Compound & Symmetry & System & Functional & Remark & Result \\
\hline
rhombohedral Mg$_{2}$P$_{2}$Se$_{6}$ & R$\bar{3}$ & Br substitutional on Se & ML-r2SCAN+rVV10 with HSE06 band edges & further charges may be stable & ε(0/−1) − E$_{v}$ 1.5 eV \\
(1 1 0)-oriented tetragonal silver aluminum ditelluride surface & I$\bar{4}$2d & - & ML-r2SCAN+rVV10 & - & ionization energy 5.6 eV \\